# Estimates from a network trained on simulations for materials that may not exist (not first-principles results)

ML-r²SCAN with HSE06 band edges run on ZrRh₃ contact to ZnTe (001) (remark: this method failed a lab check) finished: barrier height ΦBn = 1.23 eV
ML-r2SCAN run on Cu₃HgPt₃Zn₅ (space group No. 71) finished: bulk modulus B = 146 GPa